Values estimated by a neural network for real and hypothetical materials (not simulated directly).

Ba₃Bi₂Te₂S₄ (R3̄m) / ML-r2SCAN shifted to the HSE06 gap+SOC / efficiency of an ideal solar cell 0.5 μm thick by direct absorption 17.6 %
AgFe₄F₁₄ (C2/c), T = 300 K / ML-r2SCAN+U / lattice thermal conductivity (c) 2.36 W/(m K)